Note: every value here is a machine-learned estimate of the named method's result; none was calculated or measured. Some random noise has been added.

Property: binding energy of the complex for neutral defects (energy cost of separating the pair); system: a Se substitutional neighboring a vanadium interstitial defect in Ge; ML-HSE06 hybrid DFT value: about 1.12 eV.
With exchange and correlation described by ML-HSE06 hybrid DFT, the binding energy E<sub>b</sub> for neutral pair from neutral constituents (isolated defects minus complex) for a tantalum–gold defect pair (Ta<sub>i</sub>–Au<sub>i</sub>) in Ge is 1.2 eV.
The segregation energy (best interface site versus semiconductor bulk, negative values favour pile-up) for an interstitial lithium atom at the boundary between Si(001) and a film of Sc (remark: an idealized interface), according to ML-r2SCAN meta-GGA, is about -0.49 eV.
ML-HSE06 hybrid DFT puts the association energy (energy cost of separating the pair) for neutral pair from neutral constituents for boron on the lanthanum site next to germanium on the lanthanum site in hexagonal La2O3 at 0.92 eV.
Within ML-r²SCAN+rVV10, the relaxed work of separation (cost per unit area of detaching the film, with the impurity on the more favourable face) for Na(110) on SrF$_{2}$(111) with 9.7e14 atoms/cm² of sulfur between them (remark: this method failed a lab check: a work of adhesion's change between two substrates) comes to 0.1 J m⁻².
In the ML-r2SCAN meta-GGA description of a film of Cu$_{3}$Au(111) on VB(101) with oxygen at 0.50 monolayer coverage at the interface (remark: not checked against measurements), the work of separation is 0.1 J m⁻².
ML-HSE06 hybrid DFT | a defect pair of a nitrogen interstitial and a substitutional selenium dopant in α-Ge | complex binding energy for neutral pair from neutral constituents (> 0 is attractive) | 1.69 eV
The ML-HSE06 hybrid DFT value of the neutral-pair binding energy for one carbon atom in place of a host Se atom paired with an extra titanium atom on the monolayer at nearest-neighbour distance in 1L WSe$_{2}$ is 3.05 eV.
In this work, the pair binding energy for neutral defects (> 0 is attractive) for S on Si's site next to interstitial vanadium in zinc-blende SiGe (F-43m, an ordered alloy) at the ML-HSE06 hybrid DFT level is 1.4 eV.
ML-r2SCAN meta-GGA predicts the solute segregation energy (energy with the dopant at its preferred interface site less that with it in the semiconductor) for one tungsten atom in an interstitial position placed at the Mo$_{3}$Si (A15)-on-SiGe(110) interface (remark: an idealized interface) to be about -2.1 eV.
Q: What is the ML-r2SCAN meta-GGA segregation energy per dopant atom for the Ta_i defect in the interfacial region of Zr$_{5}$Pb$_{3}$/Si(001) (remark: an idealized interface)? A: -2.14 eV.
The ML-r2SCAN meta-GGA result for the best-site segregation energy of Sr$_{5}$Ge$_{3}$ on SiGe(001) with an interstitial molybdenum atom at the interface (remark: an idealized interface) is -0.8 eV.
If ML-HSE06 hybrid DFT is used for the complex formed by gallium at a substitutional site and fluorine in an interstitial position in α-germanium, the resulting complex binding energy (neutral defects, positive means attraction) is about 0.6 eV.
Question: For interstitial titanium sitting between the alpha-FeSi$_{2}$ (tetragonal) film and the Ge(001) surface (remark: an idealized interface), what is the dopant segregation energy (positive if the dopant prefers the semiconductor interior to every interface site) in ML-r2SCAN meta-GGA? Answer: -3.2 eV.
The ML-HSE06 hybrid DFT number for the complex binding energy (energy released on pairing) for neutral pair from neutral constituents of a vacancy of O next to Be on N's site in Si2N2O (Cmc21) is 2.2 eV.
Our ML-r²SCAN+rVV10 estimate of the relaxed interfacial work of separation for Al(111) in contact with Zr-terminated ZrB$_{2}$(0001) across an interface containing 3.3 atoms of hydrogen per square nanometre (remark: this method has passed no lab check, and failed one on pairs that react) is about 3.0 J m⁻².
Turning to Be on Si's site next to Ta on Si's site in ZrSiO4 (I41/amd), the ML-HSE06 hybrid DFT pair binding energy (neutral defects, positive means attraction) amounts to 4.9 eV.
ML-HSE06 hybrid DFT binding energy (positive if they attract) (between neutral defects) for an interstitial Au atom complexed with an interstitial N atom (Au_i–N_i) in alpha-Al2O3: 1.64 eV.
